Surrogate-model predictions

Calculations on the chlorine–lithium complex (Cl_O–Li_Al) in α-Al2O3 (R-3c, rhombohedral) with surrogate HSE06 (remark: shallow levels aren't counted) yield a transition level ε(+/0) measured from the VBM of 1.26 eV.